- As2SeO6 in P21212: ML-r²SCAN+rVV10 and r²SCAN largest longitudinal e 0.15 C/m²
- MnGa2WO8 in Cmmm: ML-r²SCAN+U estimated least direct gap slope with log volume -1.77 eV